Values estimated by a neural network for materials that may not exist (not simulated directly).

Ca2CdTeO6 in P-1 was studied in ML-r²SCAN+U and HSE06, where its low-frequency dielectric constant equals 13.9.
ScGa2CoF12 in Cmmm was studied in ML-r²SCAN+U and HSE06, where its low-frequency dielectric constant equals 7.6.
Within ML-r²SCAN+U and HSE06, Ba2PbWO6 in C2/m is found to have a low-frequency dielectric constant of 52.5.
Within ML-r²SCANh, BaAl2SiS3N2 in P212121 is found to have a low-frequency dielectric constant of 10.3.
Within ML-r²SCAN+U and HSE06, FeScTaO5 in P21 is found to have a low-frequency dielectric constant of 20.3.
RhHf2O5 in Cc was studied in ML-r²SCAN+U and HSE06, where its low-frequency dielectric constant equals 19.0.
Ba2SrNi3F12 in I4mm was studied in ML-r²SCAN+U and HSE06, where its low-frequency dielectric constant equals 9.9.
Within ML-r²SCAN and HSE06, KNaMoSeO6 in R-3 is found to have a low-frequency dielectric constant of 10.0.